Learned estimates of DFT results for known or invented materials (not calculations).

compound	symmetry	case	theory	remark	result
amorphous Ge2Y2O7/SiGe3 interface	-	-	ML-r²SCAN with hybrid band edges	a learned potential made the glass; this method failed a lab check	conduction-edge offset (barrier for electrons) 1.65 eV
Cd3Ca5Br16	P2/m	(101) face	ML-r²SCAN+rVV10	-	VBM depth below vacuum 7.15 eV
HfZr on amorphous Al2O3	-	-	ML-DFT-r2SCAN	a learned potential made the glass; this method failed a lab check	metal gate effective work function 3.69 eV
La2U3BeNi3Ge5	I4/mcm	-	ML-DFT-r2SCAN	-	intraband plasma frequency 1.36 eV
bilayer Cu2WSe4	-	-	ML-r²SCAN+rVV10	this method failed a lab check	work of separation W_sep 0.308 J/m²
MgCl2 (magnesium dichloride)	Pbcn	(001) face, from the bulk band edges	ML-DFT-HSE06	-	VBM depth below vacuum 9.11 eV
melt-quenched amorphous W71Ti21B8	-	-	ML-DFT-r2SCAN	a learned potential made the glass	mass density 15.13 g/cc
amorphous In88Ge7Mg5 oxide	-	-	ML-r²SCAN+rVV10	a learned potential made the glass	formation energy E_f -1.82 eV per atom
amorphous Al51Ba49 oxynitride with 49% N	-	-	ML-r²SCAN+rVV10	a learned potential made the glass	E 68 GPa
In	I4/mmm	dilute Co solute	ML-DFT-r2SCAN	-	solution enthalpy referenced to the pure solute element 1.48 eV
LiYTl3SiSb2S8	P21/c	-	ML-DFT-r2SCAN	-	electronic dielectric constant 7.45
Sr(111) in contact with La2SiO5(−101)	-	-	ML-r²SCAN+rVV10 with HSE06 band edges	-	Ec − EF at the interface 1.33 eV